Output of a DFT surrogate for known or invented materials.

Q: What does ML-r2SCAN and r2SCAN+rVV10 give for Ag2SiP2 (Cmce)?
A: The static permittivity is 15.6.

Task: estimate the ML-r2SCAN result for Zn7NiW22S40 (C2).
Answer: shear modulus 50 GPa

Task: estimate the ML-r2SCAN+rVV10 result for amorphous GeSeS (atomic ratio Ge:Se:S = 28:41:31) (remark: a learned potential made the glass).
Answer: density 3.46 g/cm³

Task: estimate the ML-r2SCAN result for orthorhombic RbY<sub>14</sub>Ge<sub>12</sub>Te<sub>2</sub> (Immm, orthorhombic).
Answer: shear modulus 39.1 GPa

Q: What does an ML model of a learned potential give for amorphous La<sub>14.3</sub>Si<sub>13.2</sub>Ti<sub>8.2</sub>O<sub>64.3</sub>?
A: The density is 4.52 g/cm³.

Q: What does ML-r2SCAN give for orthorhombic SrTiIn<sub>4</sub> (Cmcm, orthorhombic)?
A: The energy of formation is -0.35 eV/atom.

Q: What does ML-HSE06 give for tetragonal Ba<sub>9</sub>Si<sub>2</sub>SnPd<sub>3</sub>Rh<sub>6</sub> (I4/mmm, tetragonal)?
A: The predicted band gap is 0.00 eV.

Task: estimate the ML-r2SCAN+rVV10 result for monoclinic Rb<sub>2</sub>CuAuTe<sub>2</sub> (C2/m, monoclinic).
Answer: mean electron mass 0.36 m_e